Surrogate-model predictions for possibly hypothetical materials.

compound & space group & case & method & remark & result \\
\hline
MgY3Co8 & R3m & - & ML-DFT-r2SCAN & - & longitudinal acoustic velocity 4.47 km/s \\
Li₄ZrAl₁₀VNi₆ & C2 & - & ML-DFT-r2SCAN & - & cohesive energy per atom 4.07 eV atom⁻¹ \\
Rb₆V₃Ge₃Rh₆O₂₂ & R-3 & - & ML-r2SCAN + SOC & - & conduction-band spin-splitting coefficient α 0.0000 eV Å \\
Gd₇YGa₈O₂₄ & Cm & - & ML-DFT-r2SCAN & - & total IR intensity 29289 km/mol \\
NiNb2Pd & R-3m & - & ML-DFT-r2SCAN & - & mean-field estimate of the ordering temperature 72 K \\
Sr₂LaScO₅ & C2/m & - & ML-DFT-r2SCAN & - & longitudinal acoustic velocity 5.72 km/s \\
CaSO₃ & P2₁/m & - & ML-DFT-r2SCAN & - & estimated band gap volume deformation potential 0.86 eV \\
Ti2V2SeS & R-3m & - & ML-DFT-r2SCAN & - & max. atomic moment 0.81 μB \\
LiGeScTe₃ & P3m1 & - & ML-r2SCAN shifted to the HSE06 gap + SOC & - & photovoltaic efficiency limit of a 0.5 μm film from direct optical transitions 21.6 % \\
SrPt₂Fe₁₀ & Cmcm & - & ML-DFT-r2SCAN & probably metallic, and in good metals electrons carry most of the heat & κ_min 0.89 W/m·K \\
NaSbF6 & P42/mcm & - & ML-DFT-r2SCAN & - & ΔH_f (incl. SOC) -2.70 eV atom⁻¹ \\
SrCo₂O₄ & R3m & temperature: 300 K & ML-r2SCAN+U & - & percentage of κ_lat carried by phonon coherences 3.7 \\